Estimates for ideal, clean interfaces

{"compound": "cubic Ir(100) with a Chevrel-phase Mo3Te4(10-11) overlayer", "method": "estimated r2SCAN+rVV10", "work of separation (WoS) [J m⁻²]": 2.19}
{"compound": "Im-3m Nb(110) on P63/mmc Ti2GaN(10-10)", "method": "estimated r2SCAN+rVV10", "work of separation (WoS) [J m⁻²]": 2.28}
{"compound": "R-3m Tl2O(0001) on Pnnm OsP2(010)", "method": "estimated r2SCAN+rVV10", "work of separation (WoS) [J m⁻²]": 0.65}
{"compound": "P-421c Pd4Se(001) on Pm-3m Cu3Au(100)", "method": "estimated r2SCAN+rVV10", "work of separation (WoS) [J m⁻²]": 3.81}
{"compound": "Im-3m Na(110) on I4/mcm Ta2B(001)", "method": "estimated r2SCAN+rVV10", "work of separation (WoS) [J m⁻²]": 1.42}
{"compound": "tetragonal LuVO4(100) with a hexagonal CaAgAs(0001) overlayer", "method": "estimated r2SCAN+rVV10", "work of separation (WoS) [J m⁻²]": 1.02}
{"compound": "cubic PbSe(100) with a cubic LiZn(111) overlayer", "method": "estimated r2SCAN+rVV10", "remark": "this method failed a lab check: work of separation", "work of separation (WoS) [J m⁻²]": 0.95}
{"compound": "P21/m MoTe2(001) on Fm-3m Pd(111)", "method": "estimated r2SCAN+rVV10", "work of separation (WoS) [J m⁻²]": 1.85}
{"compound": "Pm-3m PrHg(100) on P63/mmc Ta2AlC(0001)", "method": "estimated r2SCAN+rVV10", "work of separation (WoS) [J m⁻²]": 3.16}
{"compound": "β-Mo2N(001) with a rhombohedral Sb(01-15) overlayer", "method": "estimated r2SCAN+rVV10", "work of separation (WoS) [J m⁻²]": 1.89}
{"compound": "monoclinic Ni3Sn4(100) with a rutile IrO2(110) overlayer", "method": "estimated r2SCAN+rVV10", "work of separation (WoS) [J m⁻²]": 2.41}
{"compound": "trigonal Ti2O(0001) with a hexagonal NiSb(10-10) overlayer", "method": "estimated r2SCAN+rVV10", "work of separation (WoS) [J m⁻²]": 3.01}
{"compound": "Pm-3n Cr3Si(100) on Pnma BiF3(010)", "method": "estimated r2SCAN+rVV10", "remark": "this method failed a lab check: work of separation", "work of separation (WoS) [J m⁻²]": 1.27}
{"compound": "orthorhombic LaAsTe(101) with a rock-salt ThSe(100) overlayer", "method": "estimated r2SCAN+rVV10", "remark": "this method failed a lab check: work of separation", "work of separation (WoS) [J m⁻²]": 0.89}
{"compound": "trigonal Cs2PtC2(11-20) with an orthorhombic HfSi(001) overlayer", "method": "estimated r2SCAN+rVV10", "remark": "this method failed a lab check: work of separation", "work of separation (WoS) [J m⁻²]": 1.03}
{"compound": "Mg(0001) on ThO2(110) (fluorite structure)", "method": "estimated r2SCAN+rVV10", "remark": "this method failed a lab check: a work of adhesion's change between two substrates", "interfacial cleavage energy [J m⁻²]": 0.82}
{"compound": "tetragonal VNi3(101) with a fcc Cu(100) overlayer", "method": "estimated r2SCAN+rVV10", "work of separation (WoS) [J m⁻²]": 4.06}
{"compound": "P4/mbm Ta3B2(110) on P4/mbm Nb3B2(110)", "method": "estimated r2SCAN+rVV10", "work of separation (WoS) [J m⁻²]": 7.72}
{"compound": "β-ThCl4(001) with a half-Heusler ZrCoBi(100) overlayer", "method": "estimated r2SCAN+rVV10", "work of separation (WoS) [J m⁻²]": 0.77}
{"compound": "tetragonal AuI(001) with a fcc Cu(111) overlayer", "method": "estimated r2SCAN+rVV10", "remark": "this method failed a lab check: work of separation", "work of separation (WoS) [J m⁻²]": 0.6}
{"compound": "orthorhombic NaAlF4(010) with a cubic ThN(100) overlayer", "method": "estimated r2SCAN+rVV10", "remark": "this method failed a lab check: work of separation", "work of separation (WoS) [J m⁻²]": 0.85}
{"compound": "cubic CoAl(110) with a fcc Ac(111) overlayer", "method": "estimated r2SCAN+rVV10", "work of separation (WoS) [J m⁻²]": 2.66}
{"compound": "P63/mmc InSe(0001) on I4/mmm Th2N2Te(101)", "method": "estimated r2SCAN+rVV10", "work of separation (WoS) [J m⁻²]": 0.5}
{"compound": "tetragonal CaHI(001) with a cubic InP(100) overlayer", "method": "estimated r2SCAN+rVV10", "work of separation (WoS) [J m⁻²]": 0.3}